Estimates for ideal, clean interfaces

Formula; Theory; Remark; Work of separation [J/m²]
TiSe(10-10) grown on trigonal La₂O₃(0001); estimated r2SCAN+rVV10; this method failed a lab check: work of separation; 1.08
Cmcm Hf3AlN(001) on C2/m Y2Si2O7(110); estimated r2SCAN+rVV10; this method failed a lab check: work of separation; 1.73
CaBr₂(110) grown on InAs(110); estimated r2SCAN+rVV10; -; 0.34
ZnIn₂Se₄(001) grown on Ba₃In₂O₆(001); estimated r2SCAN+rVV10; -; 0.92
bcc W(110) grown on SrBi₂O₄(100); estimated r2SCAN+rVV10; this method failed a lab check: work of separation; 1.21
Hf(0001) grown on CrB₄(101); estimated r2SCAN+rVV10; -; 5.19
Pm-3m AuZn(110) on P-4m2 Ga2AsP(100) [zincblende (110)]; estimated r2SCAN+rVV10; this method failed a lab check: work of separation; 1.43
I41md NbP(001) on Fm-3m Co2FeAl(100); estimated r2SCAN+rVV10; -; 4.39
LuS(100) grown on CaAl₄O₇(110); estimated r2SCAN+rVV10; this method failed a lab check: work of separation; 1.66
NbB(010) grown on RuO₂(110); estimated r2SCAN+rVV10; -; 4.96
NbIr(101) grown on RbAlF₄(111); estimated r2SCAN+rVV10; this method failed a lab check: work of separation; 0.69
PaN(100) grown on TiN(100); estimated r2SCAN+rVV10; -; 1.97
HoHg(100) grown on ZrB₁₂(100); estimated r2SCAN+rVV10; -; 3.86
cubic GeTe(100) grown on KNbO₃(100); estimated r2SCAN+rVV10; -; 0.28
NbGa₃(112) grown on Pt₃Ge(101); estimated r2SCAN+rVV10; -; 3.24
Sr(001) deposited on rock salt-type TaN(001); estimated r2SCAN+rVV10; this method has passed no lab check, and failed one on pairs that react; 1.27
NbAs₂(10-1) grown on TbN(100); estimated r2SCAN+rVV10; this method failed a lab check: work of separation; 1.1
Ta₂Se(001) grown on Mo₅Si₃(110); estimated r2SCAN+rVV10; -; 1.29
Sc₃InN(100) grown on PtCoO₂(0001); estimated r2SCAN+rVV10; -; 5.48
IrP₃(100) grown on perovskite CaSnO₃(010); estimated r2SCAN+rVV10; -; 1.38
TaRu(101) grown on Pb(111); estimated r2SCAN+rVV10; -; 2.35
Fm-3m InTe(111) on Fd-3m LiZn(111); estimated r2SCAN+rVV10; -; 1.4
Ni(111) on TaN-ended Ta2N(−12−11) (ε-Fe2N structure); estimated r2SCAN+rVV10; this method has passed no lab check, and failed one on pairs that react; 4.43
NbIr(110) grown on Ge(111); estimated r2SCAN+rVV10; this method failed a lab check: work of separation; 3.2